Approximate values from a learned model (not first-principles results)

When amorphous Nd0.8Ti0.2O2.06Hf0.23 on 4H-SiC is calculated with ML-r²SCAN with hybrid band edges (remark: a learned potential made the glass; this method failed a lab check; 4f levels left out), the conduction-edge offset (Nd₀.₈Ti₀.₂O₂.₀₆Hf₀.₂₃ minus 4H-SiC) is 0.19 eV. When a 1L WSe₂ channel with an a-Hf₂Y₂O₇ dielectric is calculated with ML-r²SCAN with hybrid band edges (remark: a learned potential made the glass; this method failed a lab check), the conduction-edge offset (Hf₂Y₂O₇ minus WSe₂) is 2.30 eV. When a 1L WS₂ channel with an a-Be₀.₉Si₀.₁O₁.₁ dielectric is calculated with ML-r²SCAN with hybrid band edges (remark: a learned potential made the glass; this method failed a lab check), the conduction-edge offset (Be₀.₉Si₀.₁O₁.₁ minus WS₂) is 3.30 eV. When amorphous Y0.8Al0.2O1.5 on 4H-SiC is calculated with ML-r²SCAN with hybrid band edges (remark: a learned potential made the glass; this method failed a lab check), the conduction-edge offset (Y₀.₈Al₀.₂O₁.₅ minus 4H-SiC) is 0.31 eV. When a SiGe channel with an a-La₂O₃ dielectric is calculated with ML-r²SCAN with hybrid band edges (remark: a learned potential made the glass; this method failed a lab check), the conduction-edge offset (La₂O₃ minus SiGe) is 2.15 eV. We ran ML-r²SCAN with hybrid band edges on a 1L MoTe₂ channel with an a-Zr₀.₇Ti₀.₃O₂ dielectric (remark: a learned potential made the glass; this method failed a lab check) and found that its conduction-edge offset (Zr₀.₇Ti₀.₃O₂ minus MoTe₂) is 0.77 eV. We ran ML-r²SCAN with hybrid band edges on a 4H-SiC channel with an a-Y₀.₆Mg₀.₄O₀.₇₉P₀.₃₄ dielectric (remark: a learned potential made the glass; this method failed a lab check) and found that its conduction-edge offset (Y₀.₆Mg₀.₄O₀.₇₉P₀.₃₄ minus 4H-SiC) is -0.16 eV. We ran ML-r²SCAN with hybrid band edges on amorphous Sr0.9Hf0.1O1.1 on GaN (remark: a learned potential made the glass; this method failed a lab check) and found that its conduction-edge offset (Sr₀.₉Hf₀.₁O₁.₁ minus GaN) is 1.20 eV. When amorphous Y0.6Nb0.4O1.9 on InGaSb2 is calculated with ML-r²SCAN with hybrid band edges (remark: a learned potential made the glass; this method failed a lab check), the conduction-edge offset (Y₀.₆Nb₀.₄O₁.₉ minus InGaSb₂) is 2.18 eV. When a Si₃Ge channel with an a-Hf₀.₉P₀.₁O₂.₀₅ dielectric is calculated with ML-r²SCAN with hybrid band edges (remark: a learned potential made the glass; this method failed a lab check), the conduction-edge offset (Hf₀.₉P₀.₁O₂.₀₅ minus Si₃Ge) is 2.01 eV. When a 1L WSe₂ channel with an a-Al₀.₇Ta₀.₃O₁.₈ dielectric is calculated with ML-r²SCAN with hybrid band edges (remark: a learned potential made the glass; this method failed a lab check), the conduction-edge offset (Al₀.₇Ta₀.₃O₁.₈ minus WSe₂) is 1.02 eV. We ran ML-r²SCAN with hybrid band edges on a 4H-SiC channel with an a-B₀.₈Ti₀.₂O₁.₆ dielectric (remark: a learned potential made the glass; this method failed a lab check) and found that its conduction-edge offset (B₀.₈Ti₀.₂O₁.₆ minus 4H-SiC) is 1.38 eV. We ran ML-r²SCAN with hybrid band edges on a GaN channel with an a-Ti₀.₇Al₀.₃O₁.₈₅ dielectric (remark: a learned potential made the glass; this method failed a lab check) and found that its conduction-edge offset (Ti₀.₇Al₀.₃O₁.₈₅ minus GaN) is 0.94 eV. When an AlGaAs₂ channel with an a-Sm₂O₃ dielectric is calculated with ML-r²SCAN with hybrid band edges (remark: a learned potential made the glass; this method failed a lab check; 4f levels left out), the conduction-edge offset (Sm₂O₃ minus AlGaAs₂) is 0.91 eV. When a 1L MoTe₂ channel with an a-Ta₀.₇Ca₀.₃O₁.₂₅N₀.₅₃ dielectric is calculated with ML-r²SCAN with hybrid band edges (remark: a learned potential made the glass; this method failed a lab check), the conduction-edge offset (Ta₀.₇Ca₀.₃O₁.₂₅N₀.₅₃ minus MoTe₂) is 1.03 eV. We ran ML-r²SCAN with hybrid band edges on a GaN channel with an a-SmLaO₃ dielectric (remark: a learned potential made the glass; this method failed a lab check; 4f levels left out) and found that its conduction-edge offset (SmLaO₃ minus GaN) is 1.48 eV. When a 4H-SiC channel with an a-Ge₀.₅Ti₀.₅O₁.₂₂N₀.₅₂ dielectric is calculated with ML-r²SCAN with hybrid band edges (remark: a learned potential made the glass; this method failed a lab check), the conduction-edge offset (Ge₀.₅Ti₀.₅O₁.₂₂N₀.₅₂ minus 4H-SiC) is -0.18 eV. We ran ML-r²SCAN with hybrid band edges on a GaN channel with an a-Tb₀.₆In₀.₄O₁.₅ dielectric (remark: a learned potential made the glass; this method failed a lab check; 4f levels left out) and found that its conduction-edge offset (Tb₀.₆In₀.₄O₁.₅ minus GaN) is -0.26 eV. We ran ML-r²SCAN with hybrid band edges on a 1L WSe₂ channel with an a-Zr₀.₈Sr₀.₂O₁.₈ dielectric (remark: a learned potential made the glass; this method failed a lab check) and found that its conduction-edge offset (Zr₀.₈Sr₀.₂O₁.₈ minus WSe₂) is 1.96 eV. We ran ML-r²SCAN with hybrid band edges on an InSb channel with an a-Hf₂In₂O₇ dielectric (remark: a learned potential made the glass; this method failed a lab check) and found that its conduction-edge offset (Hf₂In₂O₇ minus InSb) is 1.53 eV. When a GaN channel with an a-Si₀.₇Pr₀.₃N₁.₂₃ dielectric is calculated with ML-r²SCAN with hybrid band edges (remark: a learned potential made the glass; this method failed a lab check; 4f levels left out), the conduction-edge offset (Si₀.₇Pr₀.₃N₁.₂₃ minus GaN) is 1.27 eV. We ran ML-r²SCAN with hybrid band edges on a 4H-SiC channel with an a-Sr₀.₈Tm₀.₂O₁.₁ dielectric (remark: a learned potential made the glass; this method failed a lab check; 4f levels left out) and found that its conduction-edge offset (Sr₀.₈Tm₀.₂O₁.₁ minus 4H-SiC) is -0.60 eV. We ran ML-r²SCAN with hybrid band edges on amorphous Si0.8La0.2O1.16N0.5 on GaAs (remark: a learned potential made the glass; this method failed a lab check) and found that its conduction-edge offset (Si₀.₈La₀.₂O₁.₁₆N₀.₅ minus GaAs) is 2.82 eV. We ran ML-r²SCAN with hybrid band edges on a 1L WS₂ channel with an a-Ti₀.₆Y₀.₄O₁.₃₁N₀.₃₃ dielectric (remark: a learned potential made the glass; this method failed a lab check) and found that its conduction-edge offset (Ti₀.₆Y₀.₄O₁.₃₁N₀.₃₃ minus WS₂) is 1.28 eV. We ran ML-r²SCAN with hybrid band edges on a Si channel with an a-Hf₀.₈Y₀.₂O₁.₁₆N₀.₅ dielectric (remark: a learned potential made the glass; this method failed a lab check) and found that its conduction-edge offset (Hf₀.₈Y₀.₂O₁.₁₆N₀.₅ minus Si) is 1.11 eV. We ran ML-r²SCAN with hybrid band edges on a GaN channel with an a-Si₀.₆La₀.₄Te₁.₆N₀.₄ dielectric (remark: a learned potential made the glass; this method failed a lab check) and found that its conduction-edge offset (Si₀.₆La₀.₄Te₁.₆N₀.₄ minus GaN) is 1.03 eV. We ran ML-r²SCAN with hybrid band edges on a 4H-SiC channel with an a-Si₀.₉In₀.₁O₁.₆₇N₀.₁₉ dielectric (remark: a learned potential made the glass; this method failed a lab check) and found that its conduction-edge offset (Si₀.₉In₀.₁O₁.₆₇N₀.₁₉ minus 4H-SiC) is 1.60 eV. We ran ML-r²SCAN with hybrid band edges on a 4H-SiC channel with an a-Bi₂Si₂O₇ dielectric (remark: a learned potential made the glass; this method failed a lab check) and found that its conduction-edge offset (Bi₂Si₂O₇ minus 4H-SiC) is 0.44 eV. We ran ML-r²SCAN with hybrid band edges on a 4H-SiC channel with an a-Al₀.₅Be₀.₅O₁.₀₇N₀.₁₂ dielectric (remark: a learned potential made the glass; this method failed a lab check) and found that its conduction-edge offset (Al₀.₅Be₀.₅O₁.₀₇N₀.₁₂ minus 4H-SiC) is 1.27 eV. When a Si channel with an a-Ga₀.₆Al₀.₄O₁.₅ dielectric is calculated with ML-r²SCAN with hybrid band edges (remark: a learned potential made the glass; this method failed a lab check), the conduction-edge offset (Ga₀.₆Al₀.₄O₁.₅ minus Si) is 0.01 eV. When an InGaP₂ channel with an a-Al₀.₇Zr₀.₃ON₀.₄₃ dielectric is calculated with ML-r²SCAN with hybrid band edges (remark: a learned potential made the glass; this method failed a lab check), the conduction-edge offset (Al₀.₇Zr₀.₃O₁N₀.₄₃ minus InGaP₂) is 1.54 eV. We ran ML-r²SCAN with hybrid band edges on an InP channel with an a-Al₀.₇Ga₀.₃O₁.₀₉N₀.₂₇ dielectric (remark: a learned potential made the glass; this method failed a lab check) and found that its conduction-edge offset (Al₀.₇Ga₀.₃O₁.₀₉N₀.₂₇ minus InP) is 1.76 eV.